At the ML-r²SCAN+rVV10 level, the (11-20) face of magnesium beryllium telluride MgBe4Te5 [R3m] shows an E_surf of 0.49 J/m².